Surrogate-model predictions

- Pt3Ge2 (100)/Ti3Ge (110) interface: estimated r2SCAN+rVV10 work of separation 3.58 J m⁻²
- SiC (110) [F-43m]/CsH (100) interface: estimated r2SCAN+rVV10 work of separation 1.29 J m⁻²
- Pt2Si (100)/PrB6 (111) interface: estimated r2SCAN+rVV10 work of separation 2.06 J m⁻²
- Ir(111) on NiSi(011) (MnP structure): estimated r2SCAN+rVV10 (remark: this method has passed no lab check, and failed one on pairs that react) work of separation 4.19 J m⁻²
- TaB (111)/W5Si3 (110) interface: estimated r2SCAN+rVV10 work of separation 4.65 J m⁻²
- P63/mmc MnSb(10-10) on P6/mmm BaAg5(0001): estimated r2SCAN+rVV10 work of separation 1.34 J m⁻²
- Ti2AlN (0001)/trigonal Pr2O3 (01-11) interface: estimated r2SCAN+rVV10 (remark: this method failed a lab check: work of separation) work of separation 2.02 J m⁻²
- Ta (110)/B-terminated aluminium diboride-type YB2 (0001) interface: estimated r2SCAN+rVV10 (remark: this method has passed no lab check, and failed one on pairs that react) work of separation 6.91 J m⁻²
- Nb (100)/MgPd (111) interface: estimated r2SCAN+rVV10 work of separation 3.48 J m⁻²
- Ti2InN (0001)/Hf3AlN (001) interface: estimated r2SCAN+rVV10 work of separation 3.72 J m⁻²
- Pnma SrZnO2(001) on I4/mmm Bi2O2Se(112): estimated r2SCAN+rVV10 work of separation 0.88 J m⁻²
- PdCu3 (100)/Mg4Nb2O9 (0001) interface: estimated r2SCAN+rVV10 (remark: this method failed a lab check: work of separation) work of separation 0.88 J m⁻²
- LaMg2 (111)/LaSeF (10-12) interface: estimated r2SCAN+rVV10 (remark: this method failed a lab check: work of separation) work of separation 1.37 J m⁻²
- CuScO2 (10-10)/NaF (100) interface: estimated r2SCAN+rVV10 work of separation 0.6 J m⁻²
- Na (110)/Ge2As2Te5 (0001) interface: estimated r2SCAN+rVV10 (remark: this method failed a lab check: work of separation) work of separation 1.25 J m⁻²
- ErMg (111)/Ga (100) interface: estimated r2SCAN+rVV10 work of separation 2.61 J m⁻²